Estimates for ideal, clean interfaces

F-43m ScPdSb(110) on F-43m DyNiSb(110) / surrogate r²SCAN+rVV10 / work of separation per unit area: 2.76 J m⁻²
Sn(100) bonded to BaWO4(101) (scheelite type) / surrogate r²SCAN+rVV10 (remark: this method failed a lab check: a work of adhesion's change between two substrates) / interface separation energy: 0.44 J m⁻²
Pm-3m LiTl(100) on Pnma Ru2Si(100) / surrogate r²SCAN+rVV10 / work of separation per unit area: 2.72 J m⁻²
fcc Au(100) grown on CsCl-type ThTe(110) / surrogate r²SCAN+rVV10 / work of separation per unit area: 2.36 J m⁻²
CsCl-type TmTl(111) grown on α-V3S(101) / surrogate r²SCAN+rVV10 / work of separation per unit area: 2.63 J m⁻²
Fm-3m Al(100) on P63/mmc Mg(0001) / surrogate r²SCAN+rVV10 / work of separation per unit area: 1.61 J m⁻²
Y(0001) bonded to Al-terminated AlB2(0001) (aluminium diboride type) / surrogate r²SCAN+rVV10 (remark: this method has passed no lab check, and failed one on pairs that react) / interface separation energy: 2.84 J m⁻²
cubic AuZn(110) grown on tetragonal NbP(101) / surrogate r²SCAN+rVV10 / work of separation per unit area: 2.37 J m⁻²